formula	method	remark	Young modulus [GPa]
amorphous Sb18Si20Ge29Te33	ML-r2SCAN+rVV10	a learned potential made the glass	36.5
amorphous Ti53Hf30Nb17 oxide	ML-r2SCAN+rVV10	a learned potential made the glass	121
glassy hafnium-silicon (7 at.% Hf and 93 at.% Si, 2.257 g/cm3)	ML-r2SCAN+rVV10	a learned potential made the glass	112
amorphous Hf58Si20La12Zr10 oxide	ML-r2SCAN+rVV10	a learned potential made the glass	118
glassy Si-Zn-O (cation ratio Si:Zn = 52:48)	ML-r2SCAN+rVV10	a learned potential made the glass	71
amorphous In60Sb27Si13 oxide	ML-r2SCAN+rVV10	a learned potential made the glass	99
glassy Si/Zn-doped In$_{2}$O$_{3}$ (11 cation % Si and 4 cation % Zn)	ML-r2SCAN+rVV10	a learned potential made the glass	103
glassy tungsten-selenium-sulfur (28 at.% W, 33 at.% Se and 39 at.% S)	ML-r2SCAN+rVV10	a learned potential made the glass	39.7
amorphous Zn46Si38Nb16 oxide	ML-r2SCAN+rVV10	a learned potential made the glass	75
glassy arsenic-antimony-tellurium (15 at.% As, 25 at.% Sb and 60 at.% Te)	ML-r2SCAN+rVV10	a learned potential made the glass	20.9
glassy Al-Zr-Hf-O (cation ratio Al:Zr:Hf = 44:32:24)	ML-r2SCAN+rVV10	a learned potential made the glass	148
amorphous Si56Ni24Y20 oxynitride with 30% N	ML-r2SCAN+rVV10	a learned potential made the glass	115
glassy Si$_{30.7}$Zr$_{6.3}$O$_{40.9}$N$_{22}$	ML-r2SCAN+rVV10	a learned potential made the glass	123
glassy gallium-indium-tellurium (17 at.% Ga, 5 at.% In and 78 at.% Te)	ML-r2SCAN+rVV10	a learned potential made the glass	22.1
glassy Ti$_{15.9}$Sc$_{13.3}$Hf$_{7.8}$O$_{54.9}$N$_{8.2}$	ML-r2SCAN+rVV10	a learned potential made the glass	142
amorphous Nb81B19 oxide	ML-r2SCAN+rVV10	a learned potential made the glass	61
glassy In-Ge-Ga-Hf-O (cation ratio In:Ge:Ga:Hf = 48:28:18:6)	ML-r2SCAN+rVV10	a learned potential made the glass	102
glassy Y-Zn-Si-O (cation ratio Y:Zn:Si = 50:39:11)	ML-r2SCAN+rVV10	a learned potential made the glass	100
glassy Sr-Y-Hf-O (cation ratio Sr:Y:Hf = 55:34:11)	ML-r2SCAN+rVV10	a learned potential made the glass	73
melt-quenched amorphous copper-titanium-niobium-boron (37 at.% Cu, 36 at.% Ti, 9 at.% Nb and 18 at.% B)	ML-r2SCAN	a learned potential made the glass; the modulus is about 15% above a fully relaxed glass's	128
glassy hafnium-antimony-selenium (11 at.% Hf, 13 at.% Sb and 76 at.% Se)	ML-r2SCAN+rVV10	a learned potential made the glass	20.7
glassy Zr$_{33.5}$Y$_{2.9}$O$_{48.4}$N$_{15.3}$	ML-r2SCAN+rVV10	a learned potential made the glass	144
glassy germanium-tellurium-sulfur (43 at.% Ge, 13 at.% Te and 44 at.% S)	ML-r2SCAN+rVV10	a learned potential made the glass	26.4
glassy titanium-oxygen (91 at.% Ti and 9 at.% O, 2.285 g/cm3)	ML-r2SCAN+rVV10	a learned potential made the glass	109
glassy Zn-Sn-Al-O (cation ratio Zn:Sn:Al = 74:22:4)	ML-r2SCAN+rVV10	a learned potential made the glass	105
glassy Si-Al-Na-O (cation ratio Si:Al:Na = 55:38:7)	ML-r2SCAN+rVV10	a learned potential made the glass	79
glassy Ba/Ti-doped Ta$_{2}$O$_{5}$ (13 cation % Ba and 4 cation % Ti)	ML-r2SCAN+rVV10	a learned potential made the glass	82
glassy Sn-In-Ga-Zn-O (cation ratio Sn:In:Ga:Zn = 65:17:12:6)	ML-r2SCAN+rVV10	a learned potential made the glass	124
glassy Bi-Si-Ti-O (cation ratio Bi:Si:Ti = 64:31:5)	ML-r2SCAN+rVV10	a learned potential made the glass	54
glassy Zr$_{16}$Si$_{14}$Al$_{10}$O$_{30}$N$_{30}$	ML-r2SCAN+rVV10	a learned potential made the glass	156
glassy Ta$_{21.6}$Si$_{6}$B$_{4.1}$O$_{60}$N$_{8.2}$	ML-r2SCAN+rVV10	a learned potential made the glass	91
glassy Si$_{0.444}$N$_{0.556}$:H (10 at.% H, 2.484 g/cm3)	ML-r2SCAN+rVV10	a learned potential made the glass	175